BaPd<sub>2</sub>As<sub>2</sub> in P4/nmm, no. 129 by ML-DFT (r2SCAN) -> reflectance at the dip 21 %
KAgPbS2 in C2/m by ML-r²SCAN+rVV10 -> energy separation between the two highest valence bands 0.21 eV
Pt<sub>3</sub>AlB in R-3c, no. 167 by ML-DFT (r2SCAN) -> worst-axis ρ<sub>0λ</sub> 23 ×10⁻¹⁶ Ω m²
Ba<sub>3</sub>Nd<sub>6</sub>Al<sub>2</sub>In<sub>4</sub>Ni<sub>6</sub> in P4, no. 75 by ML-DFT (r2SCAN) -> unscreened Drude plasma frequency ħω_p 1.9 eV
RbLiHgS2 in I-4m2 by ML-DFT (r2SCAN) -> energy of the next conduction band above the lowest one 2.4 eV
Ca<sub>3</sub>Mg<sub>3</sub>Al<sub>4</sub>O<sub>12</sub> in Pm-3m, no. 221 by ML-hybrid DFT (HSE06) -> predicted E<sub>g</sub> (direct) 5.4 eV
PdV4P8 in P-1 by ML-DFT (r2SCAN) -> lowest plasma frequency ω<sub>p</sub> 1.3 eV
Cu2TeSeI2O5 in C2/c, at a temperature of 300 K by ML-DFT (r2SCAN) -> median group velocity of heat-carrying phonons 1.5 km s⁻¹
SrCrW<sub>4</sub>O<sub>10</sub> in P4/ncc, no. 130, 300 K by ML-r²SCAN+U -> lattice thermal conductivity 3.3 W/m-K
NiSi3P4 in Cm by ML-DFT (r2SCAN) -> average LO phonon energy 46 meV
MgBeSe<sub>2</sub> in R3m, no. 160 by ML-r²SCAN+rVV10 -> atomic volume 21 Å3/atom
Ni2SrSn2O7 in I4/mmm by ML-DFT (r2SCAN) -> dE_g/dP 55 meV/GPa